Compound, Symmetry, Theory, Minimum unscreened plasma frequency [eV]
Zr3Zn12Ag11Au12, P-1, ML-DFT-r2SCAN, 3.30